Compound	Symmetry	Method	Remark	Result
TlIn3SnTe4S2	P31m	ML-r2SCAN	-	electron effective mass 0.33 mₑ
In<sub>0.5</sub>Ga<sub>0.5</sub>As<sub>0.6875</sub>Sb<sub>0.3125</sub>/InP heterojunction, strained to InP (001)	-	ML-HSE06 with spin–orbit coupling	this method failed a lab check	VBO (first layer relative to the second layer) 0.84 eV
Ba<sub>16</sub>V<sub>2</sub>Si<sub>31</sub>Pd<sub>4</sub>Ru	R3m	ML-PBEsol	-	bulk modulus 58 GPa
LaGa<sub>0.5</sub>Sc<sub>0.5</sub>O<sub>3</sub>/Ba<sub>0.5</sub>Pb<sub>0.5</sub>TiO<sub>3</sub> heterojunction, strained to NdScO<sub>3</sub> (001)	-	an ML model of a dielectric-dependent hybrid with spin–orbit coupling	this method failed a lab check	CBO (second layer relative to the first layer) -3.12 eV